crystal & functional & remark & barrier height for holes going from the film to the substrate [eV] \\
\hline
cubic BaF2(111) deposited on rhombohedral NaScO2(10-14) & ML-r2SCAN+rVV10 with HSE06 band edges & - & -3.36 \\
trigonal CaSb2O6(11-20) deposited on tetragonal K2UO4(001) & ML-r2SCAN+rVV10 with HSE06 band edges & - & -1.62 \\
orthorhombic Zn2SnO4(101) [spinel (111)] deposited on rhombohedral RbHoS2(10-14), lattice match 2 & ML-r2SCAN+rVV10 with HSE06 band edges & 4f levels left out & -1.45 \\
orthorhombic BaPdS2(110) deposited on spinel MgSc2S4(110) & ML-r2SCAN+rVV10 with HSE06 band edges & - & 1.18 \\
F-43m ScPtSb(110) on P-3m1 SrZn2P2(0001) & ML-r2SCAN+rVV10 with HSE06 band edges & - & 0.93 \\
cubic SrSe(100) deposited on hexagonal WSe2(0001) & ML-r2SCAN+rVV10 with HSE06 band edges & - & 0.07 \\
Fd-3m La2Sn2O7(100) on I222 Ag2BaSnS4(001) & ML-r2SCAN+rVV10 with HSE06 band edges & - & -2.54 \\
trigonal SrGeTeO6(11-22) deposited on tetragonal GeO2(100) & ML-r2SCAN+rVV10 with HSE06 band edges & - & -0.25 \\
Fm-3m KF(100) on P21/c SrNb2O6(010) & ML-r2SCAN+rVV10 with HSE06 band edges & - & -2.13 \\
monoclinic Sr2B2O5(101) deposited on cubic CaS(100) & ML-r2SCAN+rVV10 with HSE06 band edges & - & -1.96 \\
I-42d CuAlS2(110) on Fm-3m HfO2(110) & ML-r2SCAN+rVV10 with HSE06 band edges & - & 2.79 \\
rhombohedral BaNiF6(11-20) deposited on orthorhombic ThS2(100) & ML-r2SCAN+rVV10 with HSE06 band edges & - & -3.44 \\
hexagonal Li3P(0001) deposited on trigonal CaMg2Sb2(0001), lattice match 2 & ML-r2SCAN+rVV10 with HSE06 band edges & - & -0.67 \\
Fm-3m Mg2Ge(111) on Fm-3m MgS(100), fit 2 & ML-r2SCAN+rVV10 with HSE06 band edges & - & 2.78 \\
tetragonal Cs2HgO2(101) deposited on orthorhombic CsO(011) & ML-r2SCAN+rVV10 with HSE06 band edges & - & -1.28 \\
monoclinic SrAl4O7(100) deposited on cubic SrMnO3(111) & ML-r2SCAN+rVV10 with HSE06 band edges & - & -0.62 \\